Estimates, from a fitted model

ML-estimated band gap [electron-volts]:
Eu₀.₂₅Ba₀.₇₅Cu₂SnS₄: 1.9
Sr3TlBr7: 4.4
CsAg₂VS₆: 1.4
Ag₂S₃Se₆W₄: 0.8
Cs2AgBi0.64Sb0.36Br6: 2.1
Cu0.735Ga0.0497Al0.6603Ge0.285S2: 2.4
Ca₄Ru₃O₁₀ [Cmce]: 0.46
Sr₃(PSe₄)(PO₄): 2.7